According to ML-r2SCAN meta-GGA, Gd3Ru (space group Pnma) has a plasma energy of 1.85 eV.
According to ML-r2SCAN meta-GGA, LaCu2 on GaAs(001) has a specific interfacial energy of -1.34 J m⁻².